# Values estimated by a neural network for real and hypothetical materials

ML-r2SCAN meta-GGA run on YRhAu6 (P4/mmm) finished: density of states at the Fermi energy = 0.475 per eV per atom